{"formula": "rhombohedral KErTe₂(101̄4) grown on hexagonal WSe₂(0001), fit 2", "xc": "ML-r2SCAN+rVV10", "remark": "this method failed a lab check", "work of interfacial separation [J/m^2]": 0.29}
{"formula": "hexagonal TaB₂(101̄1) grown on cubic PbSe(100)", "xc": "ML-r2SCAN+rVV10", "remark": "this method failed a lab check", "work of interfacial separation [J/m^2]": 0.94}
{"formula": "orthorhombic RuP₂(101) grown on orthorhombic Sr₃GeO(100)", "xc": "ML-r2SCAN+rVV10", "remark": "this method failed a lab check", "work of interfacial separation [J/m^2]": 1.50}
{"formula": "P4/mmm CoPt(100) on I4/mmm SrO2(001)", "xc": "ML-r2SCAN+rVV10", "remark": "this method failed a lab check", "work of interfacial separation [J/m^2]": 3.19}
{"formula": "Pnma Na2S5(110) on P63mc CdS(10-10)", "xc": "ML-r2SCAN+rVV10", "remark": "this method failed a lab check", "work of interfacial separation [J/m^2]": 0.38}
{"formula": "P63/mmc LiO(0001) on R-3c AlF3(0001)", "xc": "ML-r2SCAN+rVV10", "remark": "this method failed a lab check", "work of interfacial separation [J/m^2]": 0.65}
{"formula": "P63/mmc AuGe(10-11) on I41md NbP(101)", "xc": "ML-r2SCAN+rVV10", "remark": "this method failed a lab check", "work of interfacial separation [J/m^2]": 2.34}
{"formula": "hexagonal Ru(0001) grown on hexagonal NbN(101̄1), fit 2", "xc": "ML-r2SCAN+rVV10", "remark": "this method failed a lab check", "work of interfacial separation [J/m^2]": 4.73}
{"formula": "orthorhombic AlInN₂(010) [wurtzite (10-10)] grown on γ′-Cu₃Al(100)", "xc": "ML-r2SCAN+rVV10", "remark": "this method failed a lab check", "work of interfacial separation [J/m^2]": 2.39}
{"formula": "zinc-blende ZnTe(110) grown on hexagonal Si₃N₄(101̄0)", "xc": "ML-r2SCAN+rVV10", "remark": "this method failed a lab check", "work of interfacial separation [J/m^2]": 1.05}
{"formula": "cubic Ca(111) grown on rock-salt NaH(100)", "xc": "ML-r2SCAN+rVV10", "remark": "this method failed a lab check", "work of interfacial separation [J/m^2]": 0.32}
{"formula": "rhombohedral CuAlO₂(011̄2) grown on cubic Si(100)", "xc": "ML-r2SCAN+rVV10", "remark": "this method failed a lab check", "work of interfacial separation [J/m^2]": 1.17}
{"formula": "trigonal AgScSe₂(101̄0) grown on rhombohedral CuInO₂(011̄2)", "xc": "ML-r2SCAN+rVV10", "remark": "this method failed a lab check", "work of interfacial separation [J/m^2]": 0.93}
{"formula": "body-centered tetragonal In(101) grown on tetragonal Cu₂CdGeSe₄(001)", "xc": "ML-r2SCAN+rVV10", "remark": "this method failed a lab check", "work of interfacial separation [J/m^2]": 0.70}
{"formula": "cubic RbCaF₃(100) grown on tetragonal CaO₂(001)", "xc": "ML-r2SCAN+rVV10", "remark": "this method failed a lab check", "work of interfacial separation [J/m^2]": 0.54}
{"formula": "cubic Cs₂PtCl₆(111) grown on cubic AuZn(111), fit 3", "xc": "ML-r2SCAN+rVV10", "remark": "this method failed a lab check", "work of interfacial separation [J/m^2]": 0.58}